Estimates from a network trained on simulations (not first-principles results):

Compound & Space group & Theory & Predicted VBM–CBM gap [eV] \\
\hline
Na$_8$Y$_3$Tl$_4$Ga$_3$O$_{18}$ & Pmma & ML-r2SCAN & 0.81 \\
LuIrPd & Imma & ML-r2SCAN & 0.00 \\
K$_2$Na$_4$Cl$_3$O$_3$ & I4/mmm & ML-r2SCAN+rVV10 & 1.31 \\
RbSc$_3$Ti$_3$N$_7$ & R3m & ML-r2SCAN & 0.00 \\